Estimated by a model fitted to DFT

* low quartz (O2Si), (Li_Si + Be_Si) complex: ML-HSE06 pairing energy for Be_Si[2-] + Li_Si[-] -> (Be_Si-Li_Si)[3-] (energy released on pairing) -0.44 eV